Machine-learning estimates, not calculations

Crystal	Theory	Work of separation [J/m²]
Im-3m Mo(111) on Fm-3m LaTe(100)	ML-predicted r2SCAN+rVV10	1.9
B1 NaI(110) on hexagonal LiO(10-12)	ML-predicted r2SCAN+rVV10	0.8